# Surrogate-model predictions for materials that may not exist

| compound | space group | case | method | remark | result |
|---|---|---|---|---|---|
| MgS | R3m | Cl on S's site | ML-r²SCAN with HSE06 band edges | further charges may be stable | transition level above valence band (+1/0) 4.31 eV |
| Hf2MoSi2 | P4/mbm, #127 | - | ML-r2SCAN meta-GGA | - | plasma frequency 2.39 eV |
| Fe2P3O10Cl | C2 | - | ML-r2SCAN meta-GGA | - | hole mass 10.3 m_e |
| AuPb3 on SiGe(001) | - | - | ML-r²SCAN with HSE06 band edges | this method failed a lab check | electron barrier 0.82 eV |
| Cd3O4 | Ibam, #72 | - | ML-HSE06 hybrid DFT | - | estimated band gap 1.07 eV |
| amorphous Hf0.49Ti0.31Ta0.2O2.1 | - | - | ML-r²SCAN+rVV10 | a learned potential made the glass | formation energy -3.45 eV/atom |
| Be23P14Si3(001) surface | Pm, #6 | - | ML-r2SCAN meta-GGA | - | ionization potential 4.36 eV |
| amorphous La85N15 oxide | - | - | ML-r²SCAN with HSE06's shift | a learned potential made the glass; this method failed a lab check | estimated Tauc gap 3.93 eV |
| BiOBr monolayer supported on Ti2CCl2 | - | - | ML-r²SCAN+rVV10 with HSE06 band edges | this method failed a lab check | electron barrier -0.09 eV |
| NiSb4 | P4/nbm | - | ML-r²SCAN+rVV10 | - | shear modulus 26.5 GPa |
| BiOCl monolayer supported on MoSi2(110) | - | - | ML-r²SCAN+rVV10 with HSE06 band edges | this method failed a lab check | electron barrier -0.45 eV |
| hexagonal PtSn(10-10) grown on cubic InP(110) | - | - | ML-r²SCAN+rVV10 | this method failed a lab check | work of separation 1.15 J/m² |